{"formula": "VPd2Ir intermetallic", "sg": "#40", "xc": "ML-r2SCAN", "ρ0λ product [×10⁻¹⁶ Ω m²]": 15.9}
{"formula": "YbCoBi5", "sg": "P4/mmm", "xc": "ML-r2SCAN", "ρ0λ product [×10⁻¹⁶ Ω m²]": 22.4}
{"formula": "Sc4Ag2Ga3 intermetallic", "sg": "#12", "xc": "ML-r2SCAN", "ρ0λ product [×10⁻¹⁶ Ω m²]": 23.0}
{"formula": "PbMoO3 (lead molybdenum oxide)", "sg": "#123", "xc": "ML-r²SCAN+U", "ρ0λ product [×10⁻¹⁶ Ω m²]": 24.5}
{"formula": "Ca7In3Au10F4", "sg": "F-43m", "xc": "ML-r2SCAN", "ρ0λ product [×10⁻¹⁶ Ω m²]": 38.6}
{"formula": "Zr6Sc4Mo15 intermetallic", "sg": "#123", "xc": "ML-r2SCAN", "ρ0λ product [×10⁻¹⁶ Ω m²]": 11.2}
{"formula": "V5ZnRh41Pb21", "sg": "Cmmm", "xc": "ML-r2SCAN", "ρ0λ product [×10⁻¹⁶ Ω m²]": 29.7}
{"formula": "La7Mg intermetallic", "sg": "#225", "xc": "ML-r2SCAN", "ρ0λ product [×10⁻¹⁶ Ω m²]": 20.4}
{"formula": "Nb2TiTaN (niobium titanium tantalum nitride)", "sg": "#123", "xc": "ML-r2SCAN", "ρ0λ product [×10⁻¹⁶ Ω m²]": 11.0}
{"formula": "Ca3Zr9P2N6", "sg": "I4/mmm", "xc": "ML-r2SCAN", "ρ0λ product [×10⁻¹⁶ Ω m²]": 23.1}
{"formula": "VMn2Fe9 intermetallic", "sg": "#123", "xc": "ML-r2SCAN", "ρ0λ product [×10⁻¹⁶ Ω m²]": 13.9}
{"formula": "Sn3Ni6Cu4ScCa3", "sg": "#143", "xc": "ML-r2SCAN", "ρ0λ product [×10⁻¹⁶ Ω m²]": 18.8}